Estimates for ideal, clean interfaces

PdTe(10-10) on hexagonal MoS2(0001) was studied in ML-r2SCAN+rVV10 (remark: this method failed a lab check: work of separation), where its work of separation (WoS) equals 0.3 J m⁻².

Within ML-r2SCAN+rVV10, BaMg2Sb2(10-11) on BaHI(001) is found to have a work of separation (WoS) of 0.3 J m⁻².

Within ML-r2SCAN+rVV10, P42/mnm CoGa3(001) on P4/nmm NdOCl(001) (remark: this method failed a lab check: work of separation) is found to have a work of separation (WoS) of 0.4 J m⁻².

Within ML-r2SCAN+rVV10, AgCuS(001) on PbTi3O7(001) is found to have a work of separation (WoS) of 0.9 J m⁻².

Within ML-r2SCAN+rVV10, P63/mcm Zr5Si3(10-10) on Ia-3 La2O3(110) (remark: this method failed a lab check: work of separation) is found to have a work of separation (WoS) of 1.8 J m⁻².

Mo3B2(201) on YSi(010) was studied in ML-r2SCAN+rVV10, where its work of separation (WoS) equals 2.6 J m⁻².

P-3m1 CaMg2Sb2(0001) on I4/mmm K2MgH4(001) was studied in ML-r2SCAN+rVV10, where its work of separation (WoS) equals 0.6 J m⁻².

Fd-3m Ti2C(100) on I4/mmm Ba2SnO4(001) was studied in ML-r2SCAN+rVV10 (remark: this method failed a lab check: work of separation), where its work of separation (WoS) equals 1.4 J m⁻².

Within ML-r2SCAN+rVV10, Mo(100) on V3B2(100) is found to have a work of separation (WoS) of 6.2 J m⁻².

Within ML-r2SCAN+rVV10, Nb3Sn(110) on Al(110) is found to have a work of separation (WoS) of 4.3 J m⁻².

Within ML-r2SCAN+rVV10, AgGaSe2(101) on ZnTe(100) is found to have a work of separation (WoS) of 0.6 J m⁻².

GdSb(100) on LaTe(100) was studied in ML-r2SCAN+rVV10, where its work of separation (WoS) equals 1.5 J m⁻².

Within ML-r2SCAN+rVV10, CoB(001) on hexagonal Co(10-11) is found to have a work of separation (WoS) of 4.4 J m⁻².

Within ML-r2SCAN+rVV10, cubic CdS(110) on VFeSb(110) is found to have a work of separation (WoS) of 1.9 J m⁻².

LaH2(111) on Cu3Sn(001) was studied in ML-r2SCAN+rVV10, where its work of separation (WoS) equals 1.6 J m⁻².

TiAl(110) on LaCuOSe(101) was studied in ML-r2SCAN+rVV10 (remark: this method failed a lab check: work of separation), where its work of separation (WoS) equals 1.8 J m⁻².

Ti2AlC(0001) on LaSe(100) was studied in ML-r2SCAN+rVV10, where its work of separation (WoS) equals 2 J m⁻².

CaTiO3(001) on Sr3V2O8(01-12) was studied in ML-r2SCAN+rVV10, where its work of separation (WoS) equals 1.3 J m⁻².

Within ML-r2SCAN+rVV10, Pt3Sn(111) on TaN-ended Ta2N(10−11) (ε-Fe2N structure) (remark: this method has passed no lab check, and failed one on pairs that react) is found to have an interfacial cleavage energy of 3.1 J m⁻².

Pm-3m MgAu(110) on Pnma GdGaO3(100) was studied in ML-r2SCAN+rVV10 (remark: this method failed a lab check: work of separation), where its work of separation (WoS) equals 1.2 J m⁻².

Fm-3m Rh(100) on P4/mmm MnPd(110) was studied in ML-r2SCAN+rVV10, where its work of separation (WoS) equals 4.2 J m⁻².

Within ML-r2SCAN+rVV10, Pm-3m LaSn3(100) on R-3m NaYS2(0001) (remark: this method failed a lab check: work of separation) is found to have a work of separation (WoS) of 0.5 J m⁻².

I4/mcm CuAl2(101) on R-3 ZnPdF6(0001) was studied in ML-r2SCAN+rVV10 (remark: this method failed a lab check: work of separation), where its work of separation (WoS) equals 5.2 J m⁻².

PtSe2(0001) on ZrSe3(001) was studied in ML-r2SCAN+rVV10 (remark: this method failed a lab check: work of separation), where its work of separation (WoS) equals 0.3 J m⁻².

P21/m Nb2Se3(10-1) on Fm-3m Cs2PbCl6(100) was studied in ML-r2SCAN+rVV10 (remark: this method failed a lab check: work of separation), where its work of separation (WoS) equals 0.2 J m⁻².

Within ML-r2SCAN+rVV10, cubic ZnS(110) on La3TaO7(001) is found to have a work of separation (WoS) of 1.1 J m⁻².

CuSe2(010) on TiNiSn(110) was studied in ML-r2SCAN+rVV10 (remark: this method failed a lab check: work of separation), where its work of separation (WoS) equals 2.1 J m⁻².

Pnma Fe3C(010) on Pm-3m TbHg(111) was studied in ML-r2SCAN+rVV10, where its work of separation (WoS) equals 3.2 J m⁻².

NiSi2(111) on MgI2(0001) was studied in ML-r2SCAN+rVV10 (remark: this method failed a lab check: work of separation), where its work of separation (WoS) equals 0.3 J m⁻².

Within ML-r2SCAN+rVV10, Y(0001) on a La2O3(0001) substrate (remark: this method failed a lab check: a work of adhesion's change between two substrates) is found to have an interfacial cleavage energy of 1.5 J m⁻².

Within ML-r2SCAN+rVV10, Cmcm HfTe5(010) on P63/mmc Pt2Si3(0001) is found to have a work of separation (WoS) of 0.9 J m⁻².

I41/amd Sn(100) on Pnma CoB(210) was studied in ML-r2SCAN+rVV10, where its work of separation (WoS) equals 2 J m⁻².